Machine-learning estimates, not calculations

β-Ga2O3, P on Ga's site next to Zn on Ga's site
functional: surrogate HSE06
pair binding energy (P_Ga(+2) + Zn_Ga(0) → P_Ga–Zn_Ga(+2)): 0.44 eV

hexagonal GaN, complex of tantalum replacing a gallium atom and substitutional yttrium on the gallium sublattice
functional: ML-estimated HSE06
binding energy (positive if they attract) (Ta_Ga(+2) + Y_Ga(0) → Ta_Ga–Y_Ga(+2)): 0.19 eV

Si-I, P_Si-C_i pair
functional: ML-HSE06
binding energy of the 0 complex: 0.86 eV

zinc-blende ZnS (space group F-43m), nearest-neighbor pair of an extra, interstitial Fe atom and Na on the Zn site
functional: surrogate HSE06
charge-neutral pair binding energy: 2.91 eV

monoclinic ZrO2 (space group P21/c), F_i interstitial beside sulfur on the oxygen site
functional: surrogate HSE06
binding energy of the neutral pair: 1.32 eV

bulk hexagonal BN, Cl_i-F_i pair
functional: ML-predicted HSE06
binding energy of the pair in charge state +1: 1.47 eV

Hf0.5Zr0.5O2 in hafnia's polar orthorhombic form, with Hf and Zr in alternate (001) planes, nearest-neighbour configuration of the La_Zr substitutional defect and an extra F atom between lattice sites
functional: ML-estimated HSE06
binding energy (positive if they attract) (between neutral defects): 1.51 eV

zinc-blende GaAs, Mg_Ga-Cu_i pair
functional: ML-HSE06
binding energy with pair and constituents neutral: 1.85 eV

hexagonal La2O3 (space group P-3m1), nearest-neighbour pair of Ga on the O sublattice and the Al_La substitutional defect
functional: ML-HSE06
pair binding energy at total charge 0: 1.43 eV

rutile GeO2, vacancy on the germanium site beside oxygen in place of one germanium atom
functional: ML-estimated HSE06
binding energy for all-neutral constituents: 1.99 eV

β-Si3N4 (space group P63/m), oxygen interstitial beside zinc replacing a silicon atom
functional: surrogate HSE06
complex binding energy for total charge -4: -1.38 eV

α-quartz SiO2, one Be atom in place of a host Si atom directly beside the C-on-O substitution
functional: estimated HSE06
binding energy (positive if they attract) (between neutral defects): 5.38 eV

wurtzite BeO (space group P63mc), complex of Ti substituting for Be and As occupying one O site at nearest-neighbour separation
functional: estimated HSE06
E_B (neutral): 3.78 eV

InGaZnO4 (space group P2/m), nearest-neighbor pair of Ti in place of one In atom and an Ag_In substitution, an ordered alloy
functional: ML-HSE06
pair binding energy at total charge +1: 0.23 eV

diamond, complex of Se occupying one C site and a single Sn atom replacing C at nearest-neighbour separation
functional: ML-HSE06
binding energy when E_F lies at the conduction band's bottom: -0.94 eV

zinc-blende InP (space group F-43m), B on In's site next to Ta on In's site
functional: ML-estimated HSE06
binding energy with the Fermi level at mid-gap: 0.01 eV

monoclinic HfO2, single C atom replacing Hf as a nearest neighbour of Ta at a site normally held by Hf
functional: ML-HSE06
binding energy (positive if they attract) (C_Hf(-4) + Ta_Hf(0) → C_Hf–Ta_Hf(-4)): 0.89 eV

α-Al2O3, substitutional Te on the O site with the C-on-O substitution as its nearest neighbour
functional: surrogate HSE06
pair binding energy (C_O(-2) + Te_O(0) → C_O–Te_O(-2)): 0.93 eV

2H-AlN, As on N's site next to interstitial K
functional: ML-estimated HSE06
association energy for As_N(+2) + K_i(+1) → As_N–K_i(+3): -0.66 eV

zircon-type HfSiO4, Al_Hf-Mn_Si complex
functional: estimated HSE06
binding energy (positive if they attract) (between neutral defects): 2.02 eV

germanium, Si_Ge-Ti_Ge complex
functional: ML-predicted HSE06
equilibrium binding energy at the conduction band's bottom: -0.01 eV

B4 ZnO, Na at a Zn site paired with substitutional Na on the Zn sublattice
functional: ML-HSE06
stabilization energy of the pair in Na_Zn(-1) + Na_Zn(-1) + h⁺ → Na_Zn–Na_Zn(-1): -0.07 eV

2H-WS2 (space group P63/mmc), Fe_W substitution paired with manganese at a tungsten site
functional: estimated HSE06
binding energy (positive if they attract) (between neutral defects): 0.15 eV

4H-SiC, complex of Ba at a site normally held by Si and the F_C substitutional defect at nearest-neighbour separation
functional: surrogate HSE06
complex binding energy with E_F at the valence band's top: 2.11 eV

bixbyite In2O3, first-neighbour pair formed by Ni at an interstitial site and a single Ti atom replacing In
functional: estimated HSE06
binding energy (positive if they attract) (Ti_In(+1) + Ni_i(0) → Ti_In–Ni_i(+1)): 0.19 eV

rutile SnO2, complex of substitutional Cl on the O site and N occupying one O site at nearest-neighbour separation
functional: ML-HSE06
pair binding energy at total charge +5: -1.15 eV

rock-salt MgO, Br_O-In_Mg complex
functional: ML-estimated HSE06
binding energy in the neutral charge state: 0.83 eV

orthorhombic Si2N2O, Cu on Si's site next to La on Si's site
functional: ML-HSE06
binding energy for all-neutral constituents: 1.35 eV

zinc-blende GaP, F at a P site paired with interstitial Cr
functional: ML-predicted HSE06
binding energy (positive if they attract) (F_P(-1) + Cr_i(0) → F_P–Cr_i(-1)): 1.54 eV